Estimates for ideal, clean interfaces

Pnma IrGe(011) on I4/mmm ZrH2(101); ML-predicted r²SCAN+rVV10; work of separation: 2.7 J/m²
LaMg3(111) (Fm-3m)/FePt(001) (P4/mmm) interface; ML-predicted r²SCAN+rVV10; work of separation: 3.1 J/m²
Si(100) (Fd-3m)/Sr2In2O5(100) (Ima2) interface; ML-predicted r²SCAN+rVV10; work of separation: 3 J/m²
CoSi2(110) (Fm-3m)/RuAl(100) (Pm-3m) interface; ML-predicted r²SCAN+rVV10; work of separation: 5.4 J/m²
V2C(010) (Pbcn)/SrZnF4(101) (I4_1/a) interface; ML-predicted r²SCAN+rVV10 (remark: this method failed a lab check: work of separation); work of separation: 2.4 J/m²
Cu(111) (Fm-3m)/Ba5Sb4(100) (Cmce) interface; ML-predicted r²SCAN+rVV10 (remark: this method failed a lab check: work of separation); work of separation: 1.7 J/m²
NdGa2(10-11) (P6/mmm)/Pt2Si(101) (I4/mmm) interface; ML-predicted r²SCAN+rVV10; work of separation: 2.8 J/m²
P6/mmm YB2(10-11) on Pm-3m YPt3(111); ML-predicted r²SCAN+rVV10; work of separation: 3 J/m²
Ce(111)/orthorhombic perovskite-type NaTaO3(001) stack; ML-predicted r²SCAN+rVV10 (remark: this method failed a lab check: a work of adhesion's change between two substrates); work of separation: 1.8 J/m²
Cu(100) (Fm-3m)/PbS(111) (Fm-3m) interface; ML-predicted r²SCAN+rVV10 (remark: this method failed a lab check: work of separation); work of separation: 0.8 J/m²
Be(0001) (P6_3/mmc)/Mg2Ge(110) (Fm-3m) interface; ML-predicted r²SCAN+rVV10 (remark: this method failed a lab check: work of separation); work of separation: 1.6 J/m²
Na(100) (Im-3m)/CuI(10-10) (P6_3mc) interface; ML-predicted r²SCAN+rVV10 (remark: this method failed a lab check: work of separation); work of separation: 0.6 J/m²
Pm-3m HoTl(100) on F-43m AlP(110); ML-predicted r²SCAN+rVV10 (remark: this method failed a lab check: work of separation); work of separation: 2.1 J/m²
Pbcn W2C(101) on Cmcm Pd3S(110); ML-predicted r²SCAN+rVV10; work of separation: 4.3 J/m²
P42/mnm CoGa3(001) on Pm-3m HoMg(100); ML-predicted r²SCAN+rVV10; work of separation: 3.2 J/m²
C(110) (Fd-3m)/AgInSe2(110) (I-42d) interface; ML-predicted r²SCAN+rVV10; work of separation: 1.5 J/m²